Surrogate-model predictions

| Compound | Theory | Remark | Work of separation [J/m²] |
|---|---|---|---|
| PbBr2(100) deposited on MgTi2O5(001) | ML-r²SCAN+rVV10 | - | 0.34 |
| Y5Ge3(0001) deposited on YCo5(0001) | ML-r²SCAN+rVV10 | - | 3.78 |
| Pmmn TaNi3(010) on Fm-3m K2Te(110) | ML-r²SCAN+rVV10 | this method failed a lab check: work of separation | 1.17 |
| Ag(111) deposited on SrSn2As2(0001) | ML-r²SCAN+rVV10 | - | 0.98 |
| Pb(111) deposited on Ti5Si3(10-11) | ML-r²SCAN+rVV10 | - | 2.04 |
| Co2FeSi(110) deposited on rhombohedral CuAlO2(01-12) | ML-r²SCAN+rVV10 | this method failed a lab check: work of separation | 1.43 |
| FePd(101) deposited on AlP(110) | ML-r²SCAN+rVV10 | this method failed a lab check: work of separation | 2.03 |
| AlInP2(100) [zincblende (110)] deposited on TlInSe2(211) | ML-r²SCAN+rVV10 | - | 0.62 |
| Nb4N5(100) deposited on InSiTe3(0001) | ML-r²SCAN+rVV10 | this method failed a lab check: work of separation | 1.18 |
| P6/mmm YSi2(10-10) on Pm-3m SrMg(100) | ML-r²SCAN+rVV10 | - | 1.79 |
| Fm-3m Al(111) on Pcca BiGaO3(010) | ML-r²SCAN+rVV10 | this method failed a lab check: work of separation | 0.41 |
| Pt2Si3(0001) deposited on rhombohedral GeTe(11-20) | ML-r²SCAN+rVV10 | this method failed a lab check: work of separation | 1.42 |
| I4/mmm WSi2(001) on F-43m GaSb(100) | ML-r²SCAN+rVV10 | this method failed a lab check: work of separation | 1.76 |
| CrO2(110) deposited on Cs2P3(001) | ML-r²SCAN+rVV10 | this method failed a lab check: work of separation | 0.98 |
| HfRu(110) deposited on SnSe(100) (Pnma) | ML-r²SCAN+rVV10 | this method failed a lab check: work of separation | 1.95 |
| AuZn(100) deposited on NbC(100) | ML-r²SCAN+rVV10 | - | 2.79 |
| Er(0001) deposited on PtSi(100) | ML-r²SCAN+rVV10 | - | 4.07 |
| F-43m TiPtSn(110) on Pnma GdGaO3(100) | ML-r²SCAN+rVV10 | - | 1.8 |
| Y3Ge4(001) deposited on Pd7Se4(110) | ML-r²SCAN+rVV10 | - | 3.07 |
| IrO2(110) deposited on Nb3Si2(100) | ML-r²SCAN+rVV10 | - | 4.41 |
| Cd(0001) deposited on V(100) | ML-r²SCAN+rVV10 | - | 2.39 |
| YB2(10-11) deposited on Gd2BiO2(101) | ML-r²SCAN+rVV10 | - | 1.67 |
| LaZn(100) deposited on BaHCl(001) | ML-r²SCAN+rVV10 | this method failed a lab check: work of separation | 0.37 |
| Mg(0001) deposited on HgPo(100) | ML-r²SCAN+rVV10 | - | 1.24 |